Machine-learning estimates, not calculations

When an extra C atom between lattice sites and substitutional As on the Si site side by side in alpha-quartz SiO2 (P3221) is calculated with ML-HSE06, the charge-neutral pair binding energy is 2.51 eV.
When Y on Ga's site next to interstitial N in zinc-blende GaP (F-43m) is calculated with ML-estimated HSE06, the binding energy of the pair in charge state +1 is 0.41 eV.
When Nb on Al's site next to Ti on Al's site in rhombohedral LaAlO3 is calculated with estimated HSE06, the binding energy (positive if they attract) (Nb_Al(0) + Ti_Al(0) → Nb_Al–Ti_Al(0)) is 0.25 eV.
When the nearest-neighbour configuration of Si at a site normally held by Al and a single Te atom replacing O in α-Al2O3 is calculated with surrogate HSE06, the stabilization energy of the pair in Si_Al(-1) + Te_O(0) → Si_Al–Te_O(-1) is 1.35 eV.
When one Ca atom in place of a host Zr atom adjacent to the B_Zr substitutional defect in monoclinic ZrO2 is calculated with ML-HSE06, the binding energy of the +1 complex is 1.55 eV.
When a complex of Cu replacing a Ge atom and a vacant Ge site in Ge-I is calculated with ML-predicted HSE06, the complex binding energy for total charge 0 is 1.59 eV.
We ran ML-estimated HSE06 on one Sc atom in place of a host Si atom with an extra K atom between lattice sites as its nearest neighbour in diamond cubic Si (Fd-3m) and found that its complex binding energy, Sc_Si(-1) + K_i(+1) → Sc_Si–K_i(0) is 0.71 eV.
We ran ML-HSE06 on the In_Mg-Te_O complex in rock-salt MgO and found that its binding energy (attraction positive) for In_Mg(0) + Te_O(0) + e⁻ → In_Mg–Te_O(-1) is 0.57 eV.